ML-r²SCAN+U gives CoB2O4 [C2/c, #15] (at 300 K) a heat-capacity-weighted anharmonic linewidth (% of frequency) of 1.14.
ML-DFT (r2SCAN) gives Y2Li2AsP3O14 [Pca2_1, #29] (at 300 K) a heat-capacity-weighted anharmonic linewidth (% of frequency) of 3.56.
ML-r²SCAN+U predicts that Ni2As2O7 [C2/m, #12] (at 300 K) has a heat-capacity-weighted anharmonic linewidth (% of frequency) of 3.21.
ML-r²SCAN+U gives RbVH2Si2O6 [Cmc2_1, #36] (at 300 K) a heat-capacity-weighted anharmonic linewidth (% of frequency) of 3.80.
ML-DFT (r2SCAN) predicts that KCa23Zr3TaO32 [Amm2] (at 300 K) has a heat-capacity-weighted anharmonic linewidth (% of frequency) of 2.13.
ML-DFT (r2SCAN) predicts that MgTeO4 [Cmmm] (at 300 K) has a heat-capacity-weighted anharmonic linewidth (% of frequency) of 0.95.
ML-DFT (r2SCAN) gives Hf2NiS4 [Cc, #9] (at 300 K) a heat-capacity-weighted anharmonic linewidth (% of frequency) of 1.26.
ML-r²SCAN+U gives LuO2H [P2_1/c, #14] (at 300 K) a heat-capacity-weighted anharmonic linewidth (% of frequency) of 3.60.